Surrogate-model predictions

estimated r²SCAN+rVV10 gives a LaPd₃(100)/WN(101̄0) stack an ideal work of separation of 2.34 J m-2.
estimated r²SCAN+rVV10 predicts that P63mc CdBr2(0001) [4H polytype] on Pnma BaCO3(100) has an ideal work of separation of 0.23 J m-2.
estimated r²SCAN+rVV10 predicts that a Mn₂Au(103)/ScRh₃(110) stack has an ideal work of separation of 3.66 J m-2.
estimated r²SCAN+rVV10 gives a TiRe(100)/AlF₃(011̄2) stack (remark: this method failed a lab check: work of separation) an ideal work of separation of 0.81 J m-2.
estimated r²SCAN+rVV10 predicts that a FeCo(110)/RbDyO₂(101̄1) stack (remark: this method failed a lab check: work of separation) has an ideal work of separation of 0.62 J m-2.
estimated r²SCAN+rVV10 gives a Ba₂CaWO₆(112)/CuInSe₂(110) stack an ideal work of separation of 0.77 J m-2.
estimated r²SCAN+rVV10 predicts that a MoSi₂(101)/SrGa₄(103) stack has an ideal work of separation of 2.03 J m-2.
estimated r²SCAN+rVV10 gives a Hf₃Te₂(001)/Sm(0001) stack an ideal work of separation of 1.42 J m-2.
estimated r²SCAN+rVV10 gives a V₃Ge(110)/TiS₃(101̄) stack (remark: this method failed a lab check: work of separation) an ideal work of separation of 4.79 J m-2.
estimated r²SCAN+rVV10 predicts that a Nb(111)/Pt(110) stack has an ideal work of separation of 6.64 J m-2.
estimated r²SCAN+rVV10 gives an Y₅Si₃(101̄0)/WTe₂(001) stack an ideal work of separation of 1.49 J m-2.
estimated r²SCAN+rVV10 predicts that a ZrGe(001)/Nb₂AlC(0001) stack has an ideal work of separation of 3.91 J m-2.
estimated r²SCAN+rVV10 gives a NdCd(110)/TiW(110) [bcc (110)] stack an ideal work of separation of 2.78 J m-2.
estimated r²SCAN+rVV10 gives a Co₂FeAl(100)/Nb(110) stack an ideal work of separation of 5.23 J m-2.
estimated r²SCAN+rVV10 gives a TbZn(111)/TiN(100) stack an ideal work of separation of 2 J m-2.
estimated r²SCAN+rVV10 gives F-43m ThNiSn(110) on I-42m Cu2HgGeS4(110) an ideal work of separation of 2.13 J m-2.
estimated r²SCAN+rVV10 predicts that a KTaO₃(110)/AlP(100) stack has an ideal work of separation of 1.27 J m-2.
estimated r²SCAN+rVV10 predicts that Fm-3m ScB12(110) on Cmcm ZrSi(001) has an ideal work of separation of 3.29 J m-2.
estimated r²SCAN+rVV10 gives a TaSi₂(0001)/GaF₃(0001) stack (remark: this method failed a lab check: work of separation) an ideal work of separation of 2 J m-2.
estimated r²SCAN+rVV10 predicts that a CuNbO₃(110)/AlTaO₄(010) stack has an ideal work of separation of 1.6 J m-2.
estimated r²SCAN+rVV10 predicts that Pm-3m PaIr3(100) on Fd-3m MgAl2O4(100) (remark: this method failed a lab check: work of separation) has an ideal work of separation of 2.94 J m-2.
estimated r²SCAN+rVV10 gives Fm-3m NdTe(100) on I4/m Ta4N5(100) an ideal work of separation of 1.85 J m-2.
estimated r²SCAN+rVV10 gives Immm Sr2PdO3(101) on R-3m Al4C3(0001) an ideal work of separation of 0.92 J m-2.
estimated r²SCAN+rVV10 gives a NaNO₃(101̄4)/AlN(101̄0) stack an ideal work of separation of 1.19 J m-2.
estimated r²SCAN+rVV10 predicts that P6/mmm NdGa2(10-11) on R-3m PtCoO2(01-12) has an ideal work of separation of 2.63 J m-2.
estimated r²SCAN+rVV10 predicts that P-3m1 Ge2Sb2Te5(0001) on F-43m CdS(111)A has an ideal work of separation of 0.32 J m-2.
estimated r²SCAN+rVV10 predicts that a CdAs₂(100)/rhombohedral InSe(0001) stack has an ideal work of separation of 0.35 J m-2.
estimated r²SCAN+rVV10 gives Ce(001) on Al-ended Ti3AlC2(0001) (312 MAX structure) (remark: this method has passed no lab check, and failed one on pairs that react) an ideal work of separation of 2.56 J m-2.
estimated r²SCAN+rVV10 predicts that Cmcm CrB(111) on Fm-3m CdF2(111) (remark: this method failed a lab check: work of separation) has an ideal work of separation of 0.91 J m-2.
estimated r²SCAN+rVV10 gives a Mn₂Au(001)/Zn(0001) stack an ideal work of separation of 2.49 J m-2.
estimated r²SCAN+rVV10 gives the BaWO₄(101)–Ti(0001) interface (remark: this method failed a lab check: a work of adhesion's change between two substrates) an ideal work of separation of 1 J m-2.
estimated r²SCAN+rVV10 gives a BaPdS₂(110)/CuGaSe₂(101) stack an ideal work of separation of 0.56 J m-2.